Estimated by a model fitted to DFT

## baddeleyite (ZrO$_2$), $\mathrm{Al_{Zr}}$-$\mathrm{Zn_{Zr}}$ complex
ML-HSE06 results
remark: shallow levels aren't counted
transition level above valence band (+2/+1): 0.29 eV

## alpha-Al2O3 (space group R-3c), N on O's site next to interstitial C
ML-estimated HSE06 results
remark: shallow levels aren't counted
transition level above valence band (0/-1): 4.9 eV

## 4H-SiC (space group P63mc), Si on C's site next to interstitial Mn
ML-estimated HSE06 results
remark: shallow levels aren't counted
transition level above valence band (+1/0): 2.47 eV

## α-GaN, $\mathrm{In_{Ga}}$-$\mathrm{Fe_{i}}$ complex
ML-HSE06 results
remark: shallow levels aren't counted
transition level above valence band (+1/0): 2.6 eV

## beta-Si3N4 (space group P63/m), Be on Si's site next to Y on Si's site
ML-predicted HSE06 results
remark: shallow levels aren't counted
transition level above valence band (+1/0): 0.33 eV

## orthorhombic HfO$_2$ (space group Pca2$_1$), $\mathrm{Fe_{Hf}}$-$\mathrm{Ta_{Hf}}$ complex
surrogate HSE06 results
remark: shallow levels aren't counted
transition level above valence band (-5/-6): 5.83 eV

## cubic Y2O3 (space group Ia-3), Mn on Y's site next to a vacancy of Y
ML-predicted HSE06 results
remark: shallow levels aren't counted
transition level above valence band (-3/-4): 3.59 eV

## C-type Sc$_2$O$_3$, $\mathrm{C_{Sc}}$-$\mathrm{H_{i}}$ complex
ML-HSE06 results
remark: shallow levels aren't counted
transition level above valence band (-2/-4): 5.12 eV

## HfSiO4 (space group I41/amd), N on O's site next to interstitial F
estimated HSE06 results
remark: shallow levels aren't counted
transition level above valence band (0/-1): 3.09 eV

## monoclinic ZnGaInO$_4$ (space group P2/m), $\mathrm{Al_{In}}$-$\mathrm{As_{In}}$ complex, chemically ordered alloy
ML-HSE06 results
remark: shallow levels aren't counted
transition level above valence band (+2/0): 2.5 eV

## alpha-quartz SiO$_2$, $\mathrm{B_{Si}}$-$\mathrm{v_{Si}}$ complex
surrogate HSE06 results
remark: shallow levels aren't counted
transition level above valence band (0/-1): 2.63 eV

## α-SnO (space group P4/nmm), $\mathrm{Zn_{Sn}}$-$\mathrm{Zr_{Sn}}$ complex
ML-estimated HSE06 results
remark: shallow levels aren't counted
transition level above valence band (0/-1): 0.39 eV

## wurtzite AlN, $\mathrm{Ga_{Al}}$-$\mathrm{Sr_{Al}}$ complex
ML-HSE06 results
remark: shallow levels aren't counted
transition level above valence band (0/-1): 1.28 eV

## cubic BN (space group F$\bar{4}$3m), $\mathrm{C_{N}}$-$\mathrm{Y_{B}}$ complex
ML-predicted HSE06 results
remark: shallow levels aren't counted
transition level above valence band (0/-1): 2.15 eV

## β-Ga$_2$O$_3$, $\mathrm{Fe_{Ga}}$-$\mathrm{Na_{i}}$ complex
surrogate HSE06 results
remark: shallow levels aren't counted
transition level above valence band (+1/0): 3.17 eV

## diamond cubic Si, $\mathrm{Pd_{Si}}$-$\mathrm{Cu_{i}}$ complex
estimated HSE06 results
remark: shallow levels aren't counted
transition level above valence band (0/-1): 0.85 eV

## zinc blende InP (space group F$\bar{4}$3m), $\mathrm{Mg_{In}}$-$\mathrm{Mo_{In}}$ complex
ML-predicted HSE06 results
remark: shallow levels aren't counted
transition level above valence band (+1/0): 0.75 eV

## diamond-cubic Ge (space group Fd-3m), Te on Ge's site next to a vacancy of Ge
ML-HSE06 results
remark: shallow levels aren't counted
transition level above valence band (+1/0): 0.02 eV

## A-type La$_2$O$_3$, $\mathrm{Cl_{O}}$-$\mathrm{F_{i}}$ complex
ML-estimated HSE06 results
remark: shallow levels aren't counted
transition level above valence band (-1/-2): 5.16 eV